Estimated by a model fitted to DFT

compound, symmetry, case, functional, remark, result
Si, -, Fe_i–Cr_i, ML-predicted HSE06, shallow levels aren't counted, transition level below conduction band (+1/0) 0.11 eV
AlN, -, Zn_Al–Fe_Al, ML-estimated HSE06, shallow levels aren't counted, transition level below conduction band (0/-1) 4.45 eV
θ-Al2O3, "C2/m, #12", Y_Al–Ti_Al, ML-HSE06, shallow levels aren't counted, transition level below conduction band (0/-1) 0.99 eV
rutile SnO2, P42/mnm, Re on Sn's site next to interstitial Cu, ML-HSE06, shallow levels aren't counted, transition level below conduction band (+3/+2) 1.09 eV
monoclinic HfO2, -, Si_Hf–Cd_Hf, ML-estimated HSE06, shallow levels aren't counted, transition level below conduction band (+1/0) 5.12 eV
zircon (ZrSiO4), -, Ni_Si–K_Zr, surrogate HSE06, shallow levels aren't counted, transition level below conduction band (-4/-5) 2.55 eV
monoclinic ZrO2, P21/c, C on Zr's site next to interstitial Fe, estimated HSE06, shallow levels aren't counted, transition level below conduction band (+2/+1) 2.7 eV
CdTe, -, V_Cd–La_Cd, ML-HSE06, shallow levels aren't counted, transition level below conduction band (+1/-1) 1.15 eV
alpha-quartz SiO2, P3221, C on O's site next to interstitial N, ML-HSE06, shallow levels aren't counted, transition level below conduction band (+3/+2) 7.28 eV
BN, "F-43m, #216", F_i–F_N, surrogate HSE06, shallow levels aren't counted, transition level below conduction band (0/-1) 0.73 eV
zinc-blende GaP, F-43m, Lu on Ga's site next to Ni on Ga's site, estimated HSE06, shallow levels aren't counted, transition level below conduction band (0/-1) 1.85 eV
GaN, -, Sc_Ga–K_Ga, ML-HSE06, shallow levels aren't counted, transition level below conduction band (+2/+1) 3.19 eV
monoclinic Ga2O3, -, Cr_i–Li_Ga, estimated HSE06, shallow levels aren't counted, transition level below conduction band (0/-1) 0.26 eV
anatase (TiO2), -, Na_i–Al_Ti, surrogate HSE06, shallow levels aren't counted, transition level below conduction band (+1/0) 2.97 eV
bixbyite In2O3, -, Sn_In–Na_In, ML-predicted HSE06, shallow levels aren't counted, transition level below conduction band (0/-1) 1.87 eV
MgO, Fm-3m, Zr on Mg's site next to interstitial K, estimated HSE06, shallow levels aren't counted, transition level below conduction band (+1/0) 0.26 eV